Output of a DFT surrogate for materials that may not exist (not calculations):

When a crystalline Mo₃Ti electrode on amorphous HfO₂, interfacial oxygen 2 nm⁻² is calculated with ML-r²SCAN (remark: a learned potential made the glass), the work of adhesion W_ad for rigid separation is 3.0 J m⁻².
We ran ML-r²SCAN on amorphous Ni62Co34P4 (remark: a learned potential made the glass) and found that its ρ is 8.8 g/cm³.
We ran ML-r²SCAN on a neutral Cu vacancy in BiCuOTe in P4/nmm (Cu-rich) and found that its E_form is -0.3 eV.
We ran ML-r2SCAN+rVV10 on the Bi_Sc–Sc_Bi double antisite in ScBi₃Te₆ in R3̄m (charge: 0) and found that its close anti-site pair energy is 0.0 eV.
We ran ML-HSE06+SOC on a Ga₀.₃₁₂₅In₀.₆₈₇₅As/In₀.₃₁₂₅Ga₀.₆₈₇₅As₀.₉₃₇₅P₀.₀₆₂₅ heterostructure, strained to GaAs (001) (remark: this method failed a lab check) and found that its barrier height for holes going from In₀.₆₈₇₅Ga₀.₃₁₂₅As to In₀.₃₁₂₅Ga₀.₆₈₇₅As₀.₉₃₇₅P₀.₀₆₂₅ is 0.1 eV.
When MgCoCd3 in Cmmm is calculated with ML-r²SCAN, the ħω_p is 3.7 eV.
When a β-Ga₁.₂₅Al₀.₇₅O₃/β-In₀.₂₅Al₀.₇₅GaO₃ heterostructure, strained to β-Al₀.₅Ga₁.₅O₃ (010) is calculated with an ML model of a dielectric-dependent hybrid+SOC (remark: this method failed a lab check), the barrier height for electrons going from β-Al₀.₇₅Ga₁.₂₅O₃ to β-Al₀.₇₅In₀.₂₅GaO₃ is -0.3 eV.
We ran an ML model of a learned potential on a-Ga₆As₃₈Te₄₄S₁₂ and found that its ρ is 5.0 g/cm³.
We ran ML-r²SCAN on PtCa₂O₄ in I4₁/acd and found that its bulk elastic modulus is 131 GPa.
We ran ML-r²SCAN on a K₂SiF₅(100) slab in P4/mmm (from the bulk band edges) and found that its ionization potential is 4.4 eV.
We ran ML-r2SCAN+rVV10 on Al₅CuTe₈ in C2 and found that its CBM effective mass is 0.4 mₑ.
When V₂PbO₇ in P6₃/m is calculated with ML-r²SCAN, the CBM effective mass is 1.7 mₑ.